Estimates from a network trained on simulations for materials that may not exist

When a S interstitial (S$_{\mathrm{i}}$) in Ce$_{2}$ZrS$_{5}$ [Pnma] (in the growth that favours it most) is calculated with ML-r2SCAN with HSE06 band edges (remark: further charges may be stable), the defect formation energy E^f for a mid-gap Fermi level is 1.66 eV.